{"compound": "trigonal rubidium cobalt chromium oxide (RbCoCr2O8)", "space_group": "P3m1, no. 156", "method": "ML-r²SCAN+U", "G-modulus [GPa]": 24.1}
{"compound": "amorphous SiO2/HfO2 with an oxide layer of 75% Dy and 25% Sm", "method": "ML-r²SCAN", "remark": "a learned potential made the glass; this method failed a lab check; the HfO2 is largely crystalline", "Vth change [V]": -0.415}
{"compound": "monoclinic GdTaO4(11-1) on cubic CaS(100)", "method": "ML-r²SCAN+rVV10 with HSE06 band edges", "remark": "4f levels left out", "valence-band edge of GdTaO4 above that of CaS [eV]": -2.28}
{"compound": "monoclinic Sr-Mg-Al-Ru compound Sr7MgAl9Ru3", "space_group": "Cm, no. 8", "method": "ML-r²SCAN", "plasma frequency [eV]": 2.32}
{"compound": "BaSn0.5Ge0.5O3/CaHfO3 on Ba0.5Pb0.5SnO3(001)", "method": "an ML model of a dielectric-dependent hybrid + SOC", "remark": "this method failed a lab check", "conduction-band edge of CaHfO3 above that of BaSn0.5Ge0.5O3 [eV]": 3.95}
{"compound": "monoclinic scandium palladium antimonide (ScPd4Sb)", "space_group": "C2/m, no. 12", "method": "ML-r²SCAN", "estimated electronic band gap [eV]": 0.00}
{"compound": "interface of InxGa1−xAs (x = 0.125) with ZnSe1−xTex (x = 0.6875), coherently strained to (110)-oriented GaP0.375Sb0.625", "method": "ML-HSE06 + SOC", "remark": "this method failed a lab check", "valence-band edge of In0.125Ga0.875As above that of ZnSe0.3125Te0.6875 [eV]": 0.24}
{"compound": "Cmmm Nb5B6(010) on I23 Bi12SiO20(110)", "method": "ML-r²SCAN+rVV10 with HSE06 band edges", "remark": "this method failed a lab check", "ΦBn [eV]": 1.05}
{"compound": "orthorhombic magnesium silver boride (Mg2AgB3)", "space_group": "Cmcm, no. 63", "method": "ML-r²SCAN", "E_f [eV per atom]": -0.11}
{"compound": "Mn3Mg–a-ZrO2 interface", "method": "ML-r²SCAN", "remark": "a learned potential made the glass", "unrelaxed W_sep [J/m²]": 2.19}
{"compound": "hexagonal zirconium tantalum nitride (ZrTaN2)", "space_group": "P63/mmc, no. 194", "system": "(10-13) facet", "method": "ML-r²SCAN", "surface energy σ [J/m²]": 1.77}
{"compound": "orthorhombic calcium iron oxide (CaFe2O4)", "space_group": "Cmcm, no. 63", "system": "iron-on-calcium antisite", "method": "ML-HSE", "remark": "further charges may be stable", "(+1/0) donor level above the valence band [eV]": 1.90}
{"compound": "rhombohedral CdCN2(01-12) with a cubic Ag(110) overlayer, fit 2", "method": "ML-r²SCAN+rVV10 with HSE06 band edges", "remark": "this method failed a lab check", "ΦBn [eV]": 2.02}
{"compound": "tetragonal Cr-Rh-Ag-Ga compound CrRh4AgGa2", "space_group": "P4/mmm, no. 123", "method": "ML-r²SCAN", "plasma frequency [eV]": 2.74}
{"compound": "tetragonal mercury ruthenium sulfide (Hg2RuS4)", "space_group": "I4/mmm, no. 139", "system": "(001) facet", "method": "ML-r²SCAN", "work function Φ [eV]": 5.07}
{"compound": "monoclinic zirconium nitride (Zr5N2)", "space_group": "C2/c, no. 15", "system": "(201) facet", "method": "ML-r²SCAN", "surface energy σ [J/m²]": 2.09}